# Properties predicted by machine learning

Compound & Space group & System & Functional & Frequency at which the normalised accumulated lattice thermal conductivity reaches 90% [1/cm] \\
\hline
KYbSiO4 & P41212 & at 300 K & ML-r²SCAN & 152 \\
RbPrS$_{2}$ & R$\bar{3}$m, No. 166 & at T = 300 K & ML-r²SCAN+rVV10 & 114 \\